compound, space group, case, functional, WF [eV]
Ti₈C₇N, Fm-3m, (110) surface, ML-DFT-PBEsol, 4.0